Estimates for ideal, clean interfaces

compound & method & remark & work of separation [J/m²] \\
\hline
Zr$_3$Te (100) grown on AlAs (100) & estimated r2SCAN+rVV10 & this method failed a lab check: work of separation & 2.75 \\
Cmc21 Ca3Ti2O7(100) on R-3m Ba2NF(10-14) & estimated r2SCAN+rVV10 & - & 1.39 \\